cubic YPt3(110)/orthorhombic Sr2Ta2O7(010) interface
functional: ML-r2SCAN+rVV10 with HSE06 band edges
remark: this method failed a lab check
n-type barrier height: 0.13 eV

TaN(10-11) [P-6m2]/orthorhombic MoO3(100) interface
functional: ML-r2SCAN+rVV10 with HSE06 band edges
remark: this method failed a lab check
n-type barrier height: 0.16 eV

hexagonal La(0001)/tetragonal InGaAs2(112) [zincblende (110)] interface
functional: ML-r2SCAN+rVV10 with HSE06 band edges
remark: this method failed a lab check
n-type barrier height: -0.04 eV

P-62m Yb3Si5(10-10) on Fm-3m RbBr(100)
functional: ML-r2SCAN+rVV10 with HSE06 band edges
remark: this method failed a lab check
n-type barrier height: 1.07 eV

I-4 Zr3Te(110) on Fd-3m ZnGa2O4(100), fit 2
functional: ML-r2SCAN+rVV10 with HSE06 band edges
remark: this method failed a lab check
n-type barrier height: 0.30 eV

Im-3m Ta(110) on R-3c GaF3(01-12)
functional: ML-r2SCAN+rVV10 with HSE06 band edges
remark: this method failed a lab check
n-type barrier height: 1.31 eV

cubic Ta(100)/cubic GaSb(100) interface
functional: ML-r2SCAN+rVV10 with HSE06 band edges
remark: this method failed a lab check
n-type barrier height: 0.52 eV

trigonal SiTe2(01-11)/cubic C(110) interface
functional: ML-r2SCAN+rVV10 with HSE06 band edges
remark: this method failed a lab check
n-type barrier height: 3.87 eV

P6/mmm NbB2(10-11) on P-3m1 CaCd2P2(0001)
functional: ML-r2SCAN+rVV10 with HSE06 band edges
remark: this method failed a lab check
n-type barrier height: 0.89 eV

cubic Pd(100)/cubic CsBr(110) interface
functional: ML-r2SCAN+rVV10 with HSE06 band edges
remark: this method failed a lab check
n-type barrier height: 2.44 eV

cubic Nb(110)/orthorhombic BeAl2O4(100) interface, fit 2
functional: ML-r2SCAN+rVV10 with HSE06 band edges
remark: this method failed a lab check
n-type barrier height: 4.21 eV

hexagonal Zr2InN(0001)/tetragonal InGaP2(100) [zincblende (110)] interface, fit 2
functional: ML-r2SCAN+rVV10 with HSE06 band edges
remark: this method failed a lab check
n-type barrier height: 0.63 eV

tetragonal CuAl2(101)/cubic AlSb(100) interface
functional: ML-r2SCAN+rVV10 with HSE06 band edges
remark: this method failed a lab check
n-type barrier height: 1.06 eV

Im-3m Na(100) on P21/c ZnAs2(100)
functional: ML-r2SCAN+rVV10 with HSE06 band edges
remark: this method failed a lab check
n-type barrier height: 0.30 eV

I4/mmm TiAl3(112) on I4/mmm Li2CN2(101)
functional: ML-r2SCAN+rVV10 with HSE06 band edges
remark: this method failed a lab check
n-type barrier height: 2.00 eV

Pnma Cr3C(011) on Fd-3m Ca2Nb2O7(110)
functional: ML-r2SCAN+rVV10 with HSE06 band edges
remark: this method failed a lab check
n-type barrier height: 0.49 eV